Estimates from a network trained on simulations for real and hypothetical materials (not calculations)

crystal & symmetry & system & theory & remark & result \\
\hline
tetragonal CdIrPdSc & I-4m2 & - & ML-r2SCAN meta-GGA & - & predicted electronic band gap 0.00 eV \\
trigonal MoS4Sn & P-3m1 & Sn-site Nb (NbSn), in the growth that favours it most & ML-r2SCAN+rVV10 with HSE06 band edges & further charges may be stable & formation energy with the Fermi level at midgap 0.65 eV \\
GaP (110)–TiRe interface & - & - & ML-r2SCAN meta-GGA & - & interface energy per unit area 0.29 J/m2 \\
rhombohedral InF3 (0001) covered by bcc Na (111) & - & - & ML-r2SCAN+rVV10 & this method failed a lab check & W_sep 2.47 J/m2 \\
Fm-3m Au(110) on Fm-3m BaO(100) & - & - & ML-r2SCAN+rVV10 with HSE06 band edges & this method failed a lab check & barrier height ΦBn 1.57 eV \\
Rb2CrI2Cl2 & Cmce & - & ML-HSE06 hybrid DFT & - & electronic contribution to the dielectric constant 3.26 \\
rhombohedral O6RhSb2 & R32 & - & ML-r2SCAN meta-GGA & - & intrinsic resistivity at 300 K 36.0 μΩ cm \\
orthorhombic CuNaTe3U & Cmcm & - & ML-r2SCAN meta-GGA & - & clamped-ion permittivity ε∞ computed with the r2SCAN functional 9.0 \\
Bi2IrO7 & Cmmm & - & ML-r2SCAN, from the Fermi surface & - & average plasma frequency 2.20 eV \\
SiO2/HfO2 (amorphous, oxide dipole layer with Ge/Ba = 75/25) & - & - & ML-r2SCAN meta-GGA & a learned potential made the glass; this method failed a lab check; the HfO2 is largely crystalline & threshold voltage shift ΔVth -0.517 V \\
monoclinic B2Li3O6Sc & P2_1/c & - & ML-r2SCAN meta-GGA & without LO-TO splitting & highest-frequency Γ mode without LO–TO splitting 1363 1/cm \\
orthorhombic BaFeSn(100) surface & Cmcm & - & ML-r2SCAN meta-GGA & - & vacuum work function 2.88 eV \\
a-GeTeSeS (atomic ratio Ge:Te:Se:S = 20:32:29:19) & - & - & ML-r2SCAN with HSE06's shift & a learned potential made the glass; this method failed a lab check & predicted Eg (Tauc) 1.13 eV \\
cubic O7TiV2 & Pa-3 & vanadium-site Pd (Pd_V) & an ML model of the study of a defect (r2SCAN, against HSE06's band edges, with one trapped carrier's self-interaction removed) & further charges may be stable & formation energy of the defect with the Fermi level at mid-gap, under growth conditions that favour it 2.69 eV \\
Rb2HfTe2Pt2F13 & P-3m1 & - & ML-r2SCAN+rVV10 & - & predicted electronic band gap 0.06 eV \\
monoclinic TaTe2 (20-1)/tetragonal SnF4 (001) & - & - & ML-r2SCAN+rVV10 with HSE06 band edges & this method failed a lab check & barrier height ΦBn 0.04 eV \\